Rough figures, taken from calculations and perturbed at random

Formula & System & Method & Remark & Thermodynamic charge transition level (+5/+3) from the valence band [eV] \\
\hline
monoclinic HfO2 & N_O substitution paired with a titanium atom occupying a hafnium site & approximate HSE06 & the host may rearrange around N_O–Ti_Hf(+5) & 0.9 \\